Machine-learning estimates, not calculations

| crystal | space group | case | method | remark | result |
|---|---|---|---|---|---|
| Ag | - | Cu_Ag + V_Ag complex, fcc | estimated r2SCAN | - | kinetic barrier to long-range diffusion 0.62 eV |
| rock-salt MgO | - | C on O's site next to interstitial Li | estimated HSE06 | shallow levels aren't counted | (+3/+1) level measured from the valence band maximum 1.84 eV |
| α-quartz GeO2 | - | Be occupying one Ge site and P at a site normally held by Ge on neighbouring sites | ML-estimated HSE06 | - | binding energy (positive if they attract) (between neutral defects) 4.25 eV |
| HfO2 | P21/c | vacancy-mediated P diffusion, monoclinic, on O's site, paired with a vacancy of O, charge +3 | ML-estimated r2SCAN | - | migration barrier 2.41 eV |
| rutile TiO2 | - | mobile interstitial Hf with charge +2 | ML-predicted r2SCAN | - | migration energy 1.85 eV |
| diamond | - | In_C-F_i pair | surrogate HSE06 | - | binding energy (positive if they attract) (In_C(+1) + F_i(-1) → In_C–F_i(0)) 2.77 eV |
| Mo | Im-3m | As_Mo-V_Mo pair, bcc | ML-r2SCAN | - | activation energy for migration 1.56 eV |
| cubic Sc2O3 | - | first-neighbour pair formed by the K-on-Sc substitution and the In_Sc substitutional defect | ML-predicted HSE06 | - | binding energy for all-neutral constituents 0.39 eV |
| bixbyite In2O3 | - | diffusing N interstitials in the +5 charge state | ML-predicted r2SCAN | - | migration energy 1.52 eV |
| silicon | - | first-neighbour pair formed by the Ti_Si substitutional defect and Re on the Si sublattice | ML-HSE06 | shallow levels aren't counted | +3/+2 level relative to the VBM 0.25 eV |
| corundum (Al2O3) | - | substitutional N on the O sublattice paired with W substituting for Al | ML-HSE06 | shallow levels aren't counted | transition level above valence band (-1/-2) 7.2 eV |
| HfZrO4 | Pc | Mn migration by the interstitial mechanism, ordered ferroelectric, charge +2 | estimated r2SCAN | - | kinetic barrier to long-range diffusion 2.43 eV |
| h-BN | P63/mmc | nearest-neighbour configuration of Ge occupying one B site and N at a site normally held by B | surrogate HSE06 | - | E_B (neutral) 0.99 eV |
| CaF2 | Fm-3m | O on F's site next to Si on Ca's site | estimated HSE06 | shallow levels aren't counted | +1/-1 ionization level above the VBM 7.23 eV |
| rhombohedral LaAlO3 | - | +4 state of diffusing Zr interstitials | estimated r2SCAN | - | long-range migration barrier 2.76 eV |
| 2H-MoS2 | - | C_S-Fe_Mo pair | surrogate HSE06 | shallow levels aren't counted | transition level above valence band (0/-1) 0.72 eV |